Estimates from a network trained on simulations

When Te-Sb-Si-Se glass (16 at.% Sb, 13 at.% Si and 6 at.% Se, balance Te) is calculated with ML-r2SCAN with HSE06's shift (remark: a learned potential made the glass; this method failed a lab check), the estimated Tauc gap is 0.8 eV. We ran ML-r2SCAN with HSE06's shift on amorphous Ge28Sb26Ta46 (remark: a learned potential made the glass; this method failed a lab check) and found that its estimated Tauc gap is 2.0 eV. When SiMgBAlON glass (21 at.% Si, 8.4 at.% Mg, 8.4 at.% B, 4.2 at.% Al, 36 at.% O and 22.1 at.% N) is calculated with ML-r2SCAN with HSE06's shift (remark: a learned potential made the glass; this method failed a lab check), the estimated Tauc gap is 5.3 eV. When yttrium titanium oxide glass (Y0.78Ti0.22O1.61) is calculated with ML-r2SCAN with HSE06's shift (remark: a learned potential made the glass; this method failed a lab check), the estimated Tauc gap is 4.6 eV. We ran ML-r2SCAN with HSE06's shift on GeGaON glass (31.2 at.% Ge, 7.3 at.% Ga, 37.5 at.% O and 24 at.% N) (remark: a learned potential made the glass; this method failed a lab check) and found that its estimated Tauc gap is 3.3 eV. We ran ML-r2SCAN with HSE06's shift on ZnHfON glass (43.6 at.% Zn, 8.3 at.% Hf, 24.1 at.% O and 24.1 at.% N) (remark: a learned potential made the glass; this method failed a lab check) and found that its estimated Tauc gap is 2.2 eV. When amorphous Mo38Sc37Nb25 oxide is calculated with ML-r2SCAN with HSE06's shift (remark: a learned potential made the glass; this method failed a lab check), the estimated Tauc gap is 4.1 eV. When Hf-doped GeO2 glass (10 cation % Hf) is calculated with ML-r2SCAN with HSE06's shift (remark: a learned potential made the glass; this method failed a lab check), the estimated Tauc gap is 4.9 eV. When zirconium silicon aluminum oxide glass (Zr0.49Si0.38Al0.13O1.935) is calculated with ML-r2SCAN with HSE06's shift (remark: a learned potential made the glass; this method failed a lab check), the estimated Tauc gap is 5.5 eV. When amorphous Bi92Ti8 oxide is calculated with ML-r2SCAN with HSE06's shift (remark: a learned potential made the glass; this method failed a lab check), the estimated Tauc gap is 3.0 eV. We ran ML-r2SCAN with HSE06's shift on Se-Si-Sb glass (33 at.% Si and 30 at.% Sb, balance Se) (remark: a learned potential made the glass; this method failed a lab check) and found that its estimated Tauc gap is 1.0 eV. We ran ML-r2SCAN with HSE06's shift on silicon hafnium strontium oxide glass (Si0.69Hf0.21Sr0.1O1.9) (remark: a learned potential made the glass; this method failed a lab check) and found that its estimated Tauc gap is 6.4 eV.